Surrogate-model predictions

compound  space group  case  theory  result
alpha-aluminum(III) oxide  R-3c  defect pair of a C interstitial defect and Ta substituting for Al  ML-DFT-HSE06  pairing energy ((Ta_Al–Cᵢ)²⁻ formed from Ta_Al⁰ + Cᵢ²⁻, energy cost of separating the pair) 1.94 eV
GaN (gallium mononitride)  -  defect pair of Lu substituting for Ga and C substituting for Ga  ML-estimated DFT-HSE06  pairing energy ((C_Ga–Lu_Ga)⁺ formed from C_Ga⁺ + Lu_Ga⁰, energy cost of separating the pair) 0.54 eV
monoclinic HfO2  P21/c  Ta on Hf's site next to interstitial Be  ML-estimated DFT-HSE06  pairing energy ((Ta_Hf–Beᵢ)⁺ formed from Ta_Hf⁺ + Beᵢ⁰, energy cost of separating the pair) 0.37 eV
monoclinic zirconium(IV) oxide  P2₁/c  defect pair of a Na interstitial defect and a Zr vacancy  ML-DFT-HSE06  pairing energy (neutral defects, energy cost of separating the pair) 5.2 eV
bixbyite diindium trioxide  -  defect pair of a Li interstitial defect and Al substituting for In  ML-estimated DFT-HSE06  pairing energy (neutral defects, energy cost of separating the pair) 0.2 eV
zinc-blende InP  F-43m  C on P's site next to La on In's site  estimated DFT-HSE06  pairing energy (neutral defects, energy cost of separating the pair) 0.28 eV
beta-Ga2O3  C2/m  Ti on Ga's site next to interstitial H  surrogate DFT-HSE06  pairing energy (neutral defects, energy cost of separating the pair) 0.02 eV
h-BN  P63/mmc  Fe on B's site next to a vacancy of B  ML-predicted DFT-HSE06  pairing energy (neutral defects, energy cost of separating the pair) 2.75 eV
cubic Y2O3  Ia-3  S on O's site next to interstitial N  ML-DFT-HSE06  pairing energy ((S_O–Nᵢ)⁺ formed from S_O⁰ + Nᵢ⁺, energy cost of separating the pair) 1.04 eV
MgO (magnesium monoxide)  -  defect pair of a Cr interstitial defect and a Co interstitial defect  ML-DFT-HSE06  pairing energy ((Coᵢ–Crᵢ)³⁺ formed from Coᵢ⁺ + Crᵢ²⁺, energy cost of separating the pair) -0.38 eV
AlN (aluminium nitride)  -  defect pair of Zr substituting for Al and O substituting for N  estimated DFT-HSE06  pairing energy ((O_N–Zr_Al)²⁻ formed from O_N⁻ + Zr_Al⁻, energy cost of separating the pair) 1.5 eV
4H-carborundum  -  defect pair of a Ni interstitial defect and Cl substituting for C  surrogate DFT-HSE06  pairing energy ((Cl_C–Niᵢ)⁰ formed from Cl_C⁰ + Niᵢ⁰, energy cost of separating the pair) 1.09 eV
zircon-type hafnium(IV) silicate  -  defect pair of P substituting for Si and C substituting for O  estimated DFT-HSE06  pairing energy (Fermi energy at the conduction band edge, energy cost of separating the pair) -1.76 eV
CuAu-I ordered In₀.₅Ga₀.₅As  -  defect pair of Sr substituting for In and a Ga-on-In antisite, compositionally ordered alloy  estimated DFT-HSE06  pairing energy (Fermi energy at the conduction band edge, energy cost of separating the pair) 0.05 eV
GaP (gallium monophosphide)  -  defect pair of N substituting for P and Cl substituting for P  ML-estimated DFT-HSE06  pairing energy ((Cl_P–N_P)⁰ formed from Cl_P⁰ + N_P⁰, energy cost of separating the pair) 0.36 eV
alpha-quartz SiO2  P3221  Sr on Si's site next to interstitial F  estimated DFT-HSE06  pairing energy ((Sr_Si–Fᵢ)⁺ formed from Sr_Si⁺ + Fᵢ⁰, energy cost of separating the pair) 2.72 eV